| formula | space group | functional | result |
|---|---|---|---|
| tetragonal Mn-Rh compound MnRh4 | I4/m | ML-r²SCAN | μ0M 0.007 T |
| monoclinic Ag3CuGa4S16Si4 | P21 | ML-r2SCAN+rVV10 and r2SCAN | elastic stiffness C11 76 GPa |